The following values are all machine-learning estimates of the named functional's results, rather than calculations or measurements. Some random noise has been added.

[surrogate HSE06] The binding energy (neutral pair relative to its separate neutral parts, positive if bound) for Mg at a site normally held by W paired with an interstitial Ag atom at nearest-neighbour distance in WS2 (P63/mmc) is 1.85 eV.
If surrogate r2SCAN+rVV10 is used for a layer of Pt(111) on a substrate of wurtzite-type ZnO(10-10) with O at a coverage of 0.60 ML sandwiched between them (remark: this method failed a lab check: a work of adhesion's change between two substrates), the resulting interfacial work of separation (both surfaces relaxed, impurity retained by the one that binds it more strongly) is about 0.9 J/m2.
The predicted stepwise interstitial binding energy for the Ag interstitial held at the vacancy-centred As4V cluster in silicon (remark: all defects neutral), using surrogate HSE06, is 3.1 eV.
Within the surrogate r2SCAN+rVV10 approximation, the interfacial work of separation (both surfaces relaxed, impurity retained by the one that binds it more strongly) for the Os(0001)/Pd2Si(11-21) (Fe2P structure) boundary decorated with 1/2 ML of H (remark: this method has passed no lab check, and failed one on pairs that react) takes the value about 2.9 J/m2.
If surrogate HSE06 is used for a pair of adjacent defects in Hf0.5Zr0.5O2 in hafnia's polar orthorhombic form, with Hf and Zr in alternate (001) planes comprising the Au-on-Zr substitution and S occupying one O site, the resulting pair binding strength (energy by which the neutral pair lies below its separate neutral constituents) is about 2.0 eV.
The short answer is that the surrogate r2SCAN dopant segregation energy (positive if the dopant prefers the semiconductor interior to every interface site) for a single Hf interstitial placed at the IrSi (MnP type)-on-Si(110) interface (remark: an idealized interface) is about -2.62 eV.
